Estimates from a network trained on simulations (not simulated directly)

compound, symmetry, case, method, remark, result
tetragonal SrAgRhSn2, No. 119, -, ML-DFT (r2SCAN), -, plasma frequency 4.8 eV
SnCuScTe2Se, Cmcm, -, ML-DFT (r2SCAN), without LO-TO splitting, top zone-centre optical mode 219 cm⁻¹
monolayer GaTe on Ag(100), -, -, ML-r²SCAN+rVV10, -, unrelaxed work of separation W_sep 0.6 J/m2
monoclinic Ba2In2O5, No. 12, In-site Mn, ML-hybrid DFT (HSE06), further charges may be stable, charge-state transition level (0/+) referenced to the VBM 1.2 eV
orthorhombic Sr3YTe4, No. 65, "one yttrium and one tellurium atom with their lattice sites swapped, charge: 0", ML-r²SCAN+rVV10, -, energy cost of swapping two nearby atoms 6.7 eV
monoclinic HgSc2SiO6, No. 15, Si self-interstitial, ML-r²SCAN+rVV10 with HSE06 band edges, further charges may be stable, charge-state transition level (-/0) referenced to the VBM 3.2 eV
HCd(NO2)3, R3, -, ML-DFT (r2SCAN), -, electron band mass 12 m₀
rhombohedral Sb2Te2S, No. 160, -, ML-r²SCAN+rVV10, -, bulk modulus B 33 GPa